# Values estimated by a neural network (not first-principles results)

Sr3Cu2Ga7 (R-3m) | ML-DFT-r2SCAN | bulk modulus B 59 GPa
Cl3 Ga1 Mg1 (R-3, rhombohedral) | ML-DFT-HSE06 | estimated bandgap 4.4 eV
CaPdSn3 (Cmmm), (010) surface | ML-DFT-r2SCAN | electron work function 4.3 eV
Ni1 Pt3 (I4/mmm, tetragonal) | ML-DFT-r2SCAN | bulk modulus B 250 GPa
amorphous In54Al24Zn22 oxide | ML-r²SCAN+rVV10 (remark: a learned potential made the glass) | density ρ 5.8 g/cm3
Cu5 Ni21 Pd4 Si15 Sr7 (P4/nmm, tetragonal) | ML-DFT-r2SCAN | ω$_p$ 3.6 eV
wolfram, Nb at infinite dilution | ML-DFT-r2SCAN | heat of solution ΔH$_{sol}$ from the pure element -0.3 eV
monolayer TiS3 on Cu(111) | ML-r²SCAN+rVV10 with HSE06 band edges (remark: this method failed a lab check) | electron barrier height 0.2 eV
Im-3m Nb(100) on a P4/nmm LaOF(101) substrate | ML-r²SCAN+rVV10 with HSE06 band edges (remark: this method failed a lab check) | electron barrier height 2.1 eV
As2 Fe9 O30 P4 (Cm, monoclinic) | ML-DFT-HSE06 | static dielectric constant ε$_0$ 12
La3Ag2Ga4 (C2/m) | ML-DFT-r2SCAN | ω$_p$ 2.6 eV
Fe1 Ni2 O24 P6 V3 (P1, triclinic) | ML-r²SCAN+U (remark: without LO-TO splitting) | highest phonon wavenumber at q = 0 (without LO–TO splitting) 1190 1/cm
In1 Ir1 Sr1 (P3m1, trigonal), one indium and one iridium atom with their lattice sites swapped, charge: 0 | ML-DFT-r2SCAN | formation energy of a pair of neighbouring anti-site defects 1.2 eV
Au2 Bi6 La3 Pd5 Te2 (C2/m, monoclinic) | ML-r²SCAN+rVV10 | formation energy from the elements -0.7 eV/atom
Ga$_{0.3125}$Al$_{0.6875}$Sb–GaSb$_{0.75}$As$_{0.25}$ heterointerface on InP(110) | ML-HSE06 with spin–orbit coupling (remark: this method failed a lab check) | E$_v$(Al$_{0.6875}$Ga$_{0.3125}$Sb) - E$_v$(GaAs$_{0.25}$Sb$_{0.75}$) -0.1 eV
I-43d Bi$_4$Si$_3$O$_{12}$(110)/I-42d SiO$_2$(100), fit 3 | ML-r²SCAN+rVV10 (remark: this method failed a lab check) | work of separation 2.2 J/m2